Estimates from a network trained on simulations for materials that may not exist (not calculations):

According to ML-r2SCANh, LiCrZrS₄ (Imma, #74) has a static dielectric constant ε0 of 18.2.

At the ML-r2SCAN+rVV10 with HSE06 band edges level, the Hf₃Si₂(100)/TiPtGe(100) contact (remark: this method failed a lab check) shows an n-type Schottky barrier height of 0.95 eV.

According to ML-r2SCAN with hybrid band edges, a Si₂Y₂O₇/4H-SiC stack (remark: a learned potential made the glass; this method failed a lab check) has a CBO (insulator relative to the semiconductor) of 1.59 eV.

At the ML-r2SCAN+rVV10 with HSE06 band edges level, the SrO(110)/In(101) interface shows an n-type Schottky barrier height of 1.22 eV.

According to ML-r2SCAN, the (112) surface of MgCd2ZnSe4 (I-4) has a VBM depth below vacuum of 6.05 eV.

According to ML-r2SCAN, amorphous Nb69Sb31 oxide (remark: a learned potential made the glass) has a static relative permittivity of 21.4.

According to ML-HSE06 with spin–orbit coupling, the SiGe (Ge content 90.625%)/InGaP (In content 56.25%) interface on GaAs(110) (remark: this method failed a lab check) has a band offset CBM(second layer) − CBM(first layer) of 0.19 eV.

At the ML-HSE06 level, PuCoH₂N₂O₄ (Cmc2₁, #36) shows a predicted band gap of 2.64 eV.

At the ML-r2SCAN with HSE06's shift level, non-crystalline Sn–Sb–Te (8 at.% Sn, 5 at.% Sb and 87 at.% Te) (remark: a learned potential made the glass; this method failed a lab check) shows a predicted Tauc gap of 0.33 eV.

According to ML-r2SCAN+rVV10, quasi-harmonic to first order, FrKMgTeSe (P21/m) has an average linear CTE at room temperature (r2SCAN) of 24.5 ppm/°C.

At the ML-r2SCAN+U level, Ba₃NiSe₂O₉ (P6₃/mmc, #194) (at 300 K) shows a κL (isotopically pure) of 2.11 W/m-K.

According to ML-r2SCAN+rVV10, non-crystalline GeMgGaWOx (Ge:Mg:Ga:W = 68:17:10:5) (remark: a learned potential made the glass) has a tensile modulus of 65 GPa.

According to ML-r2SCAN+rVV10 with HSE06 band edges, the Zr(0001)/K₂Te(111) contact (remark: this method failed a lab check) has an n-type Schottky barrier height of 0.07 eV.

According to ML-r2SCAN with HSE06 band edges, interstitial N in MgGeN₂ (Pna2₁, #33) (remark: further charges may be stable) has a transition level ε(+1/0) measured from the VBM of 1.50 eV.

According to ML-r2SCAN, the (001) facet of CuZnV₂O₇ (C2, #5) (from the bulk band edges) has a VBM depth below vacuum of 7.10 eV.

According to ML-r2SCAN+rVV10 with HSE06 band edges, TiS₃ monolayer on a Mo(110) electrode (remark: this method failed a lab check) has an n-type Schottky barrier height of -0.07 eV.

At the ML model of a dielectric-dependent hybrid with spin–orbit coupling level, the CaSnO₃/LaAl₀.₅Sc₀.₅O₃ interface on Ba₀.₅Sr₀.₅HfO₃(001) (remark: this method failed a lab check) shows a band offset VBM(first layer) − VBM(second layer) of -0.66 eV.

According to ML-r2SCAN, a crystalline Ru₃Zr electrode on Al₂O₃ (remark: a learned potential made the glass) has a rigid work of separation of 3.02 J m-2.

According to ML-PBEsol+U, Ca10Cr4O17(PO4)2 (P1) has a clamped-ion dielectric permittivity ε(∞) of 3.98.

According to ML-r2SCAN, CoNiBi₂Pt₁₀ (Pmmm, #47) has a predicted band gap of 0.00 eV.

At the ML-DD-RSH-CAM level, a Ga-on-Ba antisite defect in BaSrGa₄O₈ (Imm2, #44) (remark: further charges may be stable) shows a transition level ε(0/−1) measured from the VBM of 4.62 eV.

At the ML-r2SCAN+rVV10 level, Sr₂MnO₄ (P2₁/c, #14) (remark: without LO-TO splitting) shows a top zone-centre optical mode of 766 cm-1.

At the ML-r2SCAN+rVV10 with HSE06 band edges level, monolayer ZrNCl on ZrC(100) (remark: this method failed a lab check) shows an n-type Schottky barrier height of 0.05 eV.

At the ML-r2SCAN with HSE06 band edges level, a Ti-site vacancy in TiO₂ (C2/m, #12) (remark: further charges may be stable) shows a transition level ε(+1/0) measured from the VBM of 1.48 eV.

According to ML-r2SCAN, the (101̄0) facet of WMoRu₆ (P6̄m2, #187) has a surface energy γ of 2.88 J m-2.

According to ML-HSE06, LaGaFe₂O₆ (R3, #146) has a predicted band gap of 3.53 eV.

According to ML-HSE06 with spin–orbit coupling, ZnS0.3125Te0.6875/CdS0.75Te0.25 on GaAs(001) (remark: this method failed a lab check) has a band offset CBM(second layer) − CBM(first layer) of -1.01 eV.

At the ML-r2SCAN level, Cs₃GeSe₃ (C2/m, #12) shows an average electron effective mass of 0.75 m₀.

At the ML-r2SCAN+rVV10 level, the (100) facet of GeSO₄ (Pnma, #62) (from the bulk band edges) shows a VBM depth below vacuum of 8.93 eV.

At the ML-HSE06 level, Sc₁₅IrTaV₁₅O₆₄ (P1, #1) shows a predicted band gap of 2.33 eV.

At the ML-HSE06 level, Rb₃Ag₂GaS₄ (Pna2₁, #33) shows a predicted band gap of 2.99 eV.

According to ML-r2SCAN, Au4Sn2Sb (P21/m) has a plasma frequency of 5.06 eV.